Learned estimates of DFT results:

## Nb4C3O2 (P-3m1)
ML-DFT (r2SCAN) results
E_f: -1.27 eV atom⁻¹